β-Al0.5In0.25Ga1.25O3/β-Al1.25In0.25Ga0.5O3 on β-Al0.5In0.5GaO3(001); an ML model of a dielectric-dependent hybrid with spin–orbit coupling (remark: this method failed a lab check); hole barrier from the first layer into the second 0.30 eV
NaTiSi2O6 in C2/c, (100) surface, from the bulk band edges; ML-DFT-HSE06; ionization energy 4.37 eV
glassy (Nb$_2$O$_5$)$_{0.55}$(HfO$_2$)$_{0.45}$; ML-r2SCAN+rVV10 (remark: a learned potential made the glass); Young's modulus 83 GPa
Pd$_2$HgAl in P4/mmm, No. 123; ML-DFT-r2SCAN; shear modulus 33.4 GPa
In$_2$Al$_2$SeTe$_3$ in C2, No. 5; ML-DFT-r2SCAN; hole mass 0.55 m_e
MgBe$_3$Te$_4$ in P$\bar{1}$, No. 2, (01$\bar{1}$) surface plane, from the bulk band edges; ML-r2SCAN+rVV10; ionization energy 5.50 eV
LiTiIO$_6$ in R$\bar{3}$, No. 148, (10$\bar{1}$1) surface plane, from the bulk band edges; ML-DFT-HSE06; ionization energy 8.88 eV
Hf$_2$PtIn in Cmcm, No. 63, (010) surface plane; ML-DFT-r2SCAN; work function 4.40 eV
β-In$_{0.25}$Ga$_{1.75}$O$_3$/β-Al$_{0.25}$In$_{0.25}$Ga$_{1.5}$O$_3$, pseudomorphic on β-Al$_{1.5}$Ga$_{0.5}$O$_3$(010); an ML model of a dielectric-dependent hybrid with spin–orbit coupling (remark: this method failed a lab check); electron barrier from the first layer into the second 0.25 eV
Ba$_2$AlSi$_6$As$_5$ in P2$_1$/c, No. 14; ML-r2SCAN+rVV10; bulk modulus 56 GPa
Mg$_2$MnN$_2$ in P$\bar{3}$m1, No. 164; ML-r2SCANh (remark: without LO-TO splitting); highest zone-center phonon frequency 579 cm-1
tungsten monocarbide in P$\bar{6}$m2, No. 187, (10$\bar{1}$0) surface plane; ML-DFT-PBEsol; surface energy 3.74 J/m2
P42/mnm GeO2(100) on P-3m1 ZrSe2(0001), fit 2; ML-r2SCAN+rVV10 (remark: this method failed a lab check); work of separation 0.26 J/m²
glassy Ba$_9$Sb$_{14}$Se$_{77}$ (at.%); ML-r2SCAN+rVV10 (remark: a learned potential made the glass); Young's modulus 17.2 GPa
SrRh$_2$Au in R$\bar{3}$m, No. 166; ML-DFT-r2SCAN; shear modulus 44.4 GPa
Ti$_2$Ta$_2$Nb$_5$ in P$\bar{1}$, No. 2; ML-DFT-r2SCAN; bulk modulus 161 GPa